Rough figures, taken from calculations and perturbed at random

CaF2 (Fm-3m), +2 state of Hf atom at an interstitial site, fluorite-type, unpaired electrons: 2
functional: approximate r2SCAN
migration enthalpy (in all three dimensions): 2.51 eV

hafnon (HfSiO4), La_Hf substitution next to Ti at a Hf site
functional: approximate HSE06
binding energy (positive if they attract) (La_Hf(0) + Ti_Hf(0) → La_Hf–Ti_Hf(0)): 0.54 eV

zinc-blende GaAs, complex of Cu at a Ga site and a Zn atom occupying a Ga site
functional: approximate HSE06
distance of the 0/-1 level below the conduction band: 1.15 eV

diamond cubic Si, nearest-neighbor pair of interstitial hydrogen and a germanium atom occupying a silicon site
functional: approximate HSE06
binding energy in the neutral charge state: -0.31 eV

tetragonal SrTiO3, B_int, q = +3
functional: approximate r2SCAN
migration barrier (in all three dimensions): 1.88 eV

InGaZnO4 (P2/m), Sn-on-In substitution and a single Al atom replacing Ga on neighbouring sites, an ordered alloy
functional: approximate HSE06
binding energy with the Fermi level at mid-gap: 0.04 eV

3C-SiC, one O atom in place of a host C atom next to a single H interstitial
functional: approximate HSE06
binding energy (attraction positive) for O_C(+2) + H_i(-1) → O_C–H_i(+1): 1.52 eV

diamond, N_C bound to a nearest-neighbour C vacancy in the -1 charge state, unpaired electrons: 2
functional: approximate r2SCAN
remark: If the spin changes on the way, to 0 unpaired electrons, the barrier in r2SCAN could be as low as 5.76 eV; If the spin changes on the way, to 0 unpaired electrons, the barrier in HSE06 could be as low as 6.05 eV, or lower if opposite spins part
rate-limiting migration barrier (in all three dimensions): 6.37 eV

wurtzite AlN, Si_int in charge state 0
functional: approximate HSE06
diffusion barrier (within the (0 0 1) plane): 0.98 eV

GeO2 (P42/mnm), +1 state of Li on interstitial sites, rutile
functional: approximate r2SCAN
long-range migration barrier (along [0 0 1]): 0.48 eV

alpha-Al2O3 (R-3c), single N atom replacing O with one Y atom in place of a host Al atom as its nearest neighbour
functional: approximate HSE06
binding energy of the pair in charge state +1: 0.85 eV

bixbyite In2O3, H_i-O_i pair
functional: approximate HSE06
transition level above valence band (+1/-1): 1.77 eV

orthorhombic Si2N2O, mobile interstitial Ge [+2]
functional: approximate r2SCAN
migration enthalpy (along [0 0 1]): 0.24 eV

baddeleyite-type HfO2, scandium at a hafnium site next to a Li_i interstitial
functional: approximate HSE06
remark: some electrons of Sc_Hf–Li_i(-1) may be the host's own
energy released by the reaction Sc_Hf(-1) + Li_i(0) → Sc_Hf–Li_i(-1): 0.36 eV

Hf0.5Zr0.5O2 in hafnia's polar orthorhombic form, with Hf and Zr in alternate (001) planes, N_O-Y_Zr pair
functional: approximate HSE06
remark: the host may rearrange around N_O–Y_Zr(+4); N_O–Y_Zr(+4) may not be converged; the host may rearrange around N_O(+5); N_O(+5) may not be converged
binding energy (positive if they attract) (N_O(+5) + Y_Zr(-1) → N_O–Y_Zr(+4)): 0.51 eV

GaP, Ti(i) in charge state +1, zinc-blende, unpaired electrons: 3
functional: approximate HSE06
rate-limiting migration barrier (in all three dimensions): 1.74 eV

wurtzite GaN, In on Ga's site next to Mn on Ga's site
functional: approximate HSE06
thermodynamic +1/0 level above the valence band: 0.93 eV

zinc-blende InP, O on the P sublattice and a vacancy left by a missing P atom side by side
functional: approximate HSE06
remark: the host may rearrange around O_P–v_P(+2)
binding energy (attraction positive) for O_P(+1) + v_P(+1) → O_P–v_P(+2): 0.22 eV

α-quartz SiO2, nearest-neighbour configuration of substitutional As on the Si site and Al occupying one Si site
functional: approximate HSE06
binding energy (attraction positive) for Al_Si(0) + As_Si(+1) → Al_Si–As_Si(+1): 0.73 eV

wurtzite ZnO (P63mc), Ag atom occupying a Zn site next to substitutional Ga on the Zn sublattice
functional: approximate HSE06
fixed-charge binding energy (q = +1): 0.36 eV

zinc-blende SiGe, C occupying one Si site paired with a vacant Ge site at nearest-neighbour distance, an ordered alloy
functional: approximate HSE06
remark: C_Si–v_Ge(0) can rearrange into a lower defect; C_Si(0) can rearrange into a lower defect; v_Ge(0) can rearrange into a lower defect
energy gain upon C_Si(0) + v_Ge(0) → C_Si–v_Ge(0): 0.18 eV

zircon, ZrSiO4, vacancy on the O site paired with the Si vacancy
functional: approximate HSE06
remark: v_O–v_Si can rearrange into a lower defect
ε(-2/-3) − E_V: 5.73 eV

bixbyite Sc2O3, extra H atom between lattice sites in the first coordination shell of the Si_Sc substitutional defect
functional: approximate HSE06
complex binding energy, Si_Sc(+1) + H_i(+1) → Si_Sc–H_i(+2): 0.29 eV

β-Si3N4, C in interstitial configuration, q = -2
functional: approximate HSE06
kinetic barrier to long-range diffusion (along [0 0 1]): 1.93 eV

monoclinic ZrO2, Y replacing a Zr atom
functional: approximate HSE06
transition level above valence band (0/-1): 0.57 eV

wurtzite BeO, Ni interstitial carrying total charge 0
functional: approximate HSE06
long-range migration barrier (within the (0 0 1) plane): 0.7 eV

rhombohedral LaAlO3 (R-3c), complex of substitutional F on the O sublattice and an Al vacancy
functional: approximate HSE06
binding energy for E_F pinned at the conduction band's bottom: 0.91 eV

anatase (TiO2), N_O substitution paired with Y at a Ti site
functional: approximate HSE06
binding energy of the complex formed via N_O(+2) + Y_Ti(-1) → N_O–Y_Ti(+1): 1.05 eV

ceria (CeO2) (Fm-3m), O monovacancy with the Sc-on-Ce substitution as its nearest neighbour
functional: approximate HSE06
remark: a lower state of Sc_Ce–v_O(0) may be missing
ε(+1/0) above the valence band maximum: 2.72 eV

BN (F-43m), nearest-neighbor pair of a vacancy on the N site and C substituting for N
functional: approximate HSE06
remark: C_N–v_N can rearrange into a lower defect; v_N can rearrange into a lower defect
binding energy (attraction positive) for C_N(-1) + v_N(-1) → C_N–v_N(-2): -0.68 eV

cubic Y2O3 (Ia-3), O_i interstitial beside Ge replacing an Y atom
functional: approximate HSE06
remark: Ge_Y–O_i(-1) is lower with its parts further apart
energy lowering upon pairing, Ge_Y(+1) + O_i(-2) → Ge_Y–O_i(-1): 0.62 eV

monoclinic Ga2O3, C occupying one O site and a single Ge atom replacing Ga on neighbouring sites
functional: approximate HSE06
remark: the host may rearrange around C_O–Ge_Ga(+7); C_O–Ge_Ga(+7) may not be converged; C_O(+5) may not be converged
binding energy evaluated at the host's own trapped hole's level: -0.64 eV